Properties predicted by machine learning for real and hypothetical materials (not first-principles results)

ML-r2SCAN run on Hf4CP3 (P63mc), (10-10) facet finished: surface energy γ = 1.6 J m-2